Q: What does ML-r2SCAN give for Sc3Co2Hf3 [#189]?
A: The B0 is 96 GPa.